Approximate values: calculated results with some random noise added.

We report the approximate HSE06 hybrid DFT highest transition state energy for dopant hopping for Be migration by the vacancy mechanism in BAs (F-43m, zinc-blende, on B's site, paired with a vacancy of B, charge -4) (remark: The guest and the vacancy have formal charges of one sign, so they may repel, and be kept together only by the definition; In r2SCAN a form with the empty site further from the guest, or the host further rearranged, lies up to 0.3 eV below the lowest compact form; The r2SCAN search in 216 sites also met a path whose top is at only about 3.1 eV) as 1.83 eV.
The short answer is that the approximate HSE06 hybrid DFT substitutional impurity energy on the gallium site in the bulk region of GaAs, referenced to the principal interface site for Zn in place of Al or Ga at the interface of Al0.5Ga0.5As on GaAs(001) (1.56×10¹⁴ per cm²) is about -0.10 eV.
Approximate r2SCAN meta-GGA | Al on the Zn site complexed with Ag on the Zn site in zinc monoxide (ZnO) | lowest calculated energy vs. the NN pair (charge 0, separation 4.56 Å) | 0.4 eV
In this work, the E_bind (positive = bound) for neutral pair from neutral constituents for interstitial O complexed with interstitial O in hexagonal lanthanum sesquioxide (P3̄m1, #164) at the approximate HSE06 hybrid DFT level is about -1.0 eV.
We consider As migration by the interstitial mechanism in GaP (F-43m, zinc-blende, charge -1), for which the approximate r2SCAN meta-GGA three-dimensional migration energy is 0.80 eV.
Within the approximate r2SCAN meta-GGA approximation, the interface segregation energy E_seg with respect to bulk Si for S substituting for Ge or Si at the Si/Si₀.₇₅Ge₀.₂₅(001) interface (1.66 × 10¹⁴ atoms per square centimeter) (remark: the alloy is an ordered stand-in) takes the value about 0.0 eV.
Modelling a-Ti₀.₅₀Ge₀.₅₀/Ge (contact sample 2, dopant: Sb_Ge, plane 4, site 1, NN: 4 Ge) with approximate r2SCAN (VASP, relaxed), one finds that the shift in the Schottky barrier for electrons is about -0.68 eV.
The entry for C on Ga's site next to C on Ga's site in wurtzite GaN (P63mc) records the approximate r2SCAN meta-GGA E_bind (positive = bound) for C_Ga⁺¹ + C_Ga⁺² ⇌ (C_Ga-C_Ga)⁺³ as about 0.8 eV.
Based on approximate HSE06 hybrid DFT, the (0/−3) defect level below the bottom of the conduction band for a Si vacancy complexed with P on the Si site in zircon-type ZrSiO₄ (remark: P_Si–v_Si can rearrange into a lower defect) is estimated at about 3.3 eV.
The table lists the approximate r2SCAN (Ansatz, on VASP's structure) shift in the Schottky barrier for electrons for the Se impurity occupying Ge site 2 in the amorphous Ni₀.₅₀Ge₀.₅₀ contact film on Ge (sample 3, neighbouring atoms: 2 Ni and 3 Ge) as -0.1 eV.
The approximate HSE06 + spin-orbit coupling data give the ΔEv (In₀.₅Al₀.₃₁₂₅Ga₀.₁₈₇₅As relative to InP) for the junction between In₀.₅Al₀.₃₁₂₅Ga₀.₁₈₇₅As and InP, (001) orientation, at the in-plane lattice constant of InP as 0.36 eV.
